Output of a DFT surrogate (not simulated directly).

formula, method, remark, separation work [J/m²]
hafnium silicate (101) grown on rhombohedral alumina(0001), ML-r2SCAN+rVV10, this method failed a lab check, 2.54
AuSn4(010) grown on rubidium hexachloroplatinate (111), ML-r2SCAN+rVV10, this method failed a lab check, 0.37
copper germanium telluride (101) grown on lithium cyanamide (101), ML-r2SCAN+rVV10, this method failed a lab check, 0.40
P-6m2 MoP(0001) on I-42d CuGaSe2(101), ML-r2SCAN+rVV10, this method failed a lab check, 2.55
nickel diantimonide (101) grown on lead sesquioxide (10-1), ML-r2SCAN+rVV10, this method failed a lab check, 1.27
"iridium(110) grown on disilicon dinitride oxide (110), coincidence cell 2", ML-r2SCAN+rVV10, this method failed a lab check, 2.52
Pm-3m ThTe(110) on F-43m ZnTe(110), ML-r2SCAN+rVV10, this method failed a lab check, 0.98
arsenic telluride (001) grown on zirconium diselenide (0001), ML-r2SCAN+rVV10, this method failed a lab check, 0.25
Fm-3m Al(100) on Pm-3m CsCl(110), ML-r2SCAN+rVV10, this method failed a lab check, 0.31
boron phosphide (110) grown on potassium telluride (110), ML-r2SCAN+rVV10, this method failed a lab check, 0.60
"terbium(0001) grown on indium phosphide (111)A, coincidence cell 2", ML-r2SCAN+rVV10, this method failed a lab check, 2.76
niobium arsenide (001) grown on strontium hydride (100), ML-r2SCAN+rVV10, this method failed a lab check, 2.13
I4/mmm In(101) on F-43m AlSb(110), ML-r2SCAN+rVV10, this method failed a lab check, 0.73
"bismuth telluride (0001) grown on titanium dioxide (112) [I4_1/amd], coincidence cell 2", ML-r2SCAN+rVV10, this method failed a lab check, 0.22
lithium selenide (110) grown on InSiTe3(0001), ML-r2SCAN+rVV10, this method failed a lab check, 0.26
Fm-3m Rb2S(111) on Pmc21 InGaN2(010) [wurtzite (10-10)], ML-r2SCAN+rVV10, this method failed a lab check, 0.66
scandium(III) sulfide (001) grown on titanium(10-10), ML-r2SCAN+rVV10, this method failed a lab check, 2.52
magnesium(0001) grown on niobium dioxide (100), ML-r2SCAN+rVV10, this method failed a lab check, 1.12
"hexagonal zinc sulfide (10-10) grown on zirconium digermanide (010), coincidence cell 3", ML-r2SCAN+rVV10, this method failed a lab check, 1.51
zinc diarsenide (010) grown on silver indium sulfide (101), ML-r2SCAN+rVV10, this method failed a lab check, 0.67
"sodium yttrium sulfide (0001) grown on LuMg(110), coincidence cell 2", ML-r2SCAN+rVV10, this method failed a lab check, 0.54
titanium disilicide (111) [Fddd] grown on calcium metaantimonate (10-11), ML-r2SCAN+rVV10, this method failed a lab check, 1.74
"copper(111) grown on ZrRh3(100), coincidence cell 2", ML-r2SCAN+rVV10, this method failed a lab check, 3.94
chromium disilicide (10-10) grown on cubic cadmium selenide (110), ML-r2SCAN+rVV10, this method failed a lab check, 1.47